The ML-estimated band gap E_g of CrCuSeTe (space group I-42d, tetragonal) equals 1.71 eV.
The ML-estimated band gap E_g of Al0.9In0.1As equals 1.64 eV.